compound & method & remark & unrelaxed interfacial separation energy per unit area [J/m2] \\
\hline
crystalline MoW/a-Al$_{2}$O$_{3}$, interfacial oxygen 7 nm⁻² & ML-r2SCAN & a learned potential made the glass & 1.7 \\
crystalline Al3W on amorphous Al2O3 & ML-r2SCAN & a learned potential made the glass & 1.8 \\
largely disordered Ti$_{3}$Ru/a-ZrO$_{2}$, interfacial oxygen 4.5 nm⁻² & ML-r2SCAN & a learned potential made the glass & 4.4 \\
crystalline Nb$_{3}$Ti/a-HfO$_{2}$ & ML-r2SCAN & a learned potential made the glass & 3.3 \\
Lu$_{3}$Nb/a-SiO$_{2}$ & ML-r2SCAN & a learned potential made the glass & 3.5 \\
crystalline NbHfC$_{2}$/a-Al$_{2}$O$_{3}$, interfacial oxygen 7 nm⁻² & ML-r2SCAN & a learned potential made the glass & 1.8 \\
largely disordered NiHf on amorphous ZrO2 with 7 O/nm² between them & ML-r2SCAN & a learned potential made the glass & 4.1 \\
crystalline Cu$_{3}$Ta/a-HfO$_{2}$, interfacial oxygen 7 nm⁻² & ML-r2SCAN & a learned potential made the glass & 3.5 \\